Surrogate-model predictions

{"compound": "alpha-quartz SiO2", "space_group": "P3_221", "system": "beryllium–carbon defect pair (Be_Si–C_O)", "method": "estimated HSE06", "complex binding energy (positive if bound) for Be_Si⁰ + C_O⁰ → (Be_Si–C_O)⁰ [eV]": 5.38}
{"compound": "diamond cubic Si", "space_group": "Fd-3m", "system": "S on Si's site next to interstitial Mn", "method": "surrogate HSE06", "complex binding energy (positive if bound) for S_Si⁰ + Mn_i⁰ → (S_Si–Mn_i)⁰ [eV]": 1.5}
{"compound": "wurtzite GaN", "space_group": "P63mc", "system": "interstitial O next to interstitial O", "method": "ML-predicted HSE06", "remark": "shallow levels aren't counted", "donor ionization energy (+/0) [eV]": 2.73}
{"compound": "monoclinic HfO2", "space_group": "P2_1/c", "system": "indium–nickel defect pair (In_Hf–Ni_i)", "method": "surrogate HSE06", "remark": "shallow levels aren't counted", "(2-/3-) triple acceptor level above the valence band [eV]": 5.51}
{"compound": "beta-Ga2O3", "space_group": "C2/m", "system": "hafnium–phosphorus defect pair (Hf_Ga–P_O)", "method": "surrogate HSE06", "remark": "shallow levels aren't counted", "(4+/2+) transition level above the valence band [eV]": 1.42}
{"compound": "2H-WSe2", "space_group": "P63/mmc", "system": "Mo on W's site next to Ta on W's site", "method": "ML-predicted HSE06", "complex binding energy (positive if bound) for E_F at midgap [eV]": -0.16}
{"compound": "bixbyite In2O3", "system": "scandium–hydrogen defect pair (Sc_In–H_i)", "method": "surrogate HSE06", "complex binding energy (positive if bound) for Sc_In⁰ + H_i⁺ → (Sc_In–H_i)⁺ [eV]": 0.17}
{"compound": "4H-SiC", "system": "fluorine–niobium defect pair (F_C–Nb_Si)", "method": "surrogate HSE06", "complex binding energy (positive if bound) for E_F at the CBM [eV]": 2.2}